- LaI₃O₉ (P6₃, No. 173): ML-r2SCAN shifted to the HSE06 gap limiting efficiency of a 0.5-micrometre-thick solar cell based on the direct absorption spectrum 0 %
- BaHf2WO8 (Cmmm): ML-r2SCAN shifted to the HSE06 gap limiting efficiency of a 0.5-micrometre-thick solar cell based on the direct absorption spectrum 0 %